Surrogate-model predictions

{"formula": "m-ZrO2", "case": "one P atom in place of a host Zr atom as a nearest neighbour of Ca substituting for Zr", "xc": "estimated HSE06", "binding energy of the complex formed via Ca_Zr(-2) + P_Zr(+1) → Ca_Zr–P_Zr(-1) [eV]": 0.96}
{"formula": "zinc-blende GaAs", "case": "Si on As's site next to Ti on Ga's site", "xc": "estimated HSE06", "association energy for Si_As(-1) + Ti_Ga(0) → Si_As–Ti_Ga(-1) [eV]": 0.02}
{"formula": "alpha-Al2O3", "sg": "R-3c", "case": "one Ga atom in place of a host Al atom immediately neighbouring substitutional N on the O site", "xc": "ML-estimated HSE06", "binding energy (positive if they attract) (Ga_Al(0) + N_O(0) → Ga_Al–N_O(0)) [eV]": 0.15}
{"formula": "zinc-blende InP", "case": "P vacancy with one N atom in an interstitial position as its nearest neighbour", "xc": "estimated HSE06", "association energy for v_P(+1) + N_i(0) → v_P–N_i(+1) [eV]": 1.7}
{"formula": "diamond cubic Si", "sg": "Fd-3m", "case": "Al_Si-Au_Si complex", "xc": "estimated HSE06", "binding energy (positive if they attract) (Al_Si(-1) + Au_Si(-1) → Al_Si–Au_Si(-2)) [eV]": 0.31}
{"formula": "zinc-blende GaP", "sg": "F-43m", "case": "Be_Ga-Ti_Ga complex", "xc": "ML-predicted HSE06", "binding energy with the Fermi level at the conduction band's bottom [eV]": -0.28}
{"formula": "zircon-type HfSiO4", "case": "substitutional Al on the Si site immediately neighbouring Sc substituting for Si", "xc": "estimated HSE06", "association energy for Al_Si(+1) + Sc_Si(+1) → Al_Si–Sc_Si(+2) [eV]": 0.48}
{"formula": "wurtzite AlN", "case": "nearest-neighbour configuration of one Fe atom in place of a host Al atom and O occupying one N site", "xc": "ML-estimated HSE06", "neutral binding energy [eV]": 3.11}
{"formula": "rutile SnO2", "case": "vacant Sn site next to a single C atom replacing O", "xc": "ML-predicted HSE06", "association energy for C_O(+4) + v_Sn(0) → C_O–v_Sn(+4) [eV]": 6.81}
{"formula": "quartz (SiO2)", "sg": "P3221", "case": "empty Si lattice site and the Ca_Si substitutional defect on neighbouring sites", "xc": "estimated HSE06", "binding energy with pair and constituents neutral [eV]": 4.19}
{"formula": "β-Ga2O3", "case": "single Cr interstitial with an interstitial H atom as its nearest neighbour", "xc": "surrogate HSE06", "pair binding energy at total charge +3 [eV]": -0.52}
{"formula": "hexagonal La2O3", "sg": "P-3m1", "case": "nearest-neighbour configuration of one Ge atom in place of a host La atom and an interstitial N atom", "xc": "estimated HSE06", "reaction energy gain for Ge_La(+1) + N_i(+4) → Ge_La–N_i(+5) [eV]": 0.93}
{"formula": "bulk hexagonal BN", "case": "single Mo atom replacing B with one Ni atom in place of a host B atom as its nearest neighbour", "xc": "ML-HSE06", "binding energy (positive if they attract) (Mo_B(+1) + Ni_B(0) → Mo_B–Ni_B(+1)) [eV]": 1.63}
{"formula": "2H-MoS2", "sg": "P63/mmc", "case": "first-neighbour pair formed by an interstitial N atom and the Li_Mo substitutional defect", "xc": "ML-HSE06", "complex binding energy for total charge -2 [eV]": 1.86}
{"formula": "zinc-blende ZnSe", "sg": "F-43m", "case": "Fe on Zn's site next to S on Se's site", "xc": "surrogate HSE06", "binding energy of the +1 complex [eV]": 0.12}
{"formula": "diamond (C)", "case": "complex of Si at a C site and a F_i interstitial", "xc": "ML-predicted HSE06", "binding energy (positive if they attract) (Si_C(0) + F_i(-1) + h⁺ → Si_C–F_i(0)) [eV]": 0.55}